platinum(001)/CuAl2-type ditantalum boride (101) interface / ML-r²SCAN+rVV10 (remark: this method failed a lab check) / work of separation 5.7 J/m²